Surrogate-model predictions

crystal & method & remark & result \\
\hline
R-3m GeSb2Te4(0001) on Pmn21 Cu3AsS4(010) & ML-r2SCAN+rVV10 & - & work of separation per unit area 0.32 J/m^2 \\
Ca$_3$VN$_3$(100) [Cmcm] covered by HgPo(100) [Fm$\bar{3}$m] & ML-r2SCAN+rVV10 & this method failed a lab check: work of separation & work of separation per unit area 1.04 J/m^2 \\
SrMoO$_4$(001) [I4$_1$/a] covered by Ta$_2$GaC(0001) [P6$_3$/mmc] & ML-r2SCAN+rVV10 & this method failed a lab check: work of separation & work of separation per unit area 1.84 J/m^2 \\
Zr$_5$Te$_6$(10$\bar{1}$0) [P$\bar{3}$m1] covered by PtGe(011) [Pnma] & ML-r2SCAN+rVV10 & - & work of separation per unit area 1.15 J/m^2 \\
CuPd(110) deposited on C(111) (diamond type) & ML-r2SCAN+rVV10 & this method failed its lab check & interface separation energy 1.83 J/m^2 \\
RuAl(100) [Pm$\bar{3}$m] covered by CoPt(001) [P4/mmm] & ML-r2SCAN+rVV10 & - & work of separation per unit area 4.46 J/m^2 \\
La$_2$O$_2$S(01$\bar{1}$1) [P$\bar{3}$m1] covered by Pb(100) [Fm$\bar{3}$m] & ML-r2SCAN+rVV10 & this method failed a lab check: work of separation & work of separation per unit area 0.46 J/m^2 \\
Fm-3m Ir(111) on P-3m1 BaMg2P2(0001) & ML-r2SCAN+rVV10 & this method failed a lab check: work of separation & work of separation per unit area 2.24 J/m^2 \\